Estimated by a model fitted to DFT

With estimated DFT-HSE06, we obtain for the Si_O-Ca_Hf complex in m-hafnium oxide a binding energy (positive if they attract) (Fermi level at mid-gap) of 2.46 eV.